Values estimated by a neural network for real and hypothetical materials

crystal & space group & theory & α_e [Å³ per formula unit] \\
\hline
calcium gold sulfide (CaAu2S4) & I41/a & ML-r²SCAN & 26.6 \\
ZnInFeSe4 & I-4 & ML-r²SCAN and r²SCAN+rVV10 & 29.6 \\
SrMgZnF6 & P-31c & ML-HSE & 7.5 \\
lithium pertechnetate & Aem2 & ML-r²SCAN & 8.5 \\
CaGeS2 & Cc & ML-r²SCAN & 15.6 \\
Na2HgSn2S6 & P-4 & ML-r²SCAN and r²SCAN+rVV10 & 39.1 \\
O6Sn3Te & R-3 & ML-r²SCAN & 22.6 \\
Be2P2Se6 & R-3 & ML-HSE & 24.3 \\
magnesium beryllium sulfide (Mg3BeS4) & P-43m & ML-HSE & 18.9 \\
La4PdO7 & P1 & ML-HSE & 24.9 \\
CaZr(VO4)2 & I-4m2 & ML-HSE & 18.3 \\
silver lanthanum fluoride (Ag2LaF5) & Cmcm & ML-HSE & 11.1 \\
C4N4O4Sr2 & P-1 & ML-r²SCAN & 8.9 \\
AgMg2AlTe4 & I-42m & ML-r²SCAN and r²SCAN+rVV10 & 38.5 \\
strontium zirconium oxide (SrZrO4) & C2/c & ML-PBEsol+U & 9.9 \\
As2Ca4Ga2S3 & R-3m & ML-r²SCAN & 39.2 \\
BiCo3Sn2TaTiV & Cm & ML-r²SCAN and r²SCAN+rVV10 & 28.8 \\
cesium yttrium fluoride (CsY3F10) & Pmma & ML-HSE & 15.6 \\
orthorhombic rubidium molybdate & Pnma & ML-HSE & 11.3 \\
Ba2MnSb2 & Cmc21 & ML-r²SCAN and r²SCAN+rVV10 & 32.2 \\
Ga5P3Te2S & Pmm2 & ML-r²SCAN & 45.0 \\
BaGa2S6Si & P1 & ML-r²SCAN & 32.5 \\
BeCo3S6Se7Ta3 & Cm & ML-HSE & 67 \\
Co2P2O7·2H2O & P21/c & ML-HSE & 14.1 \\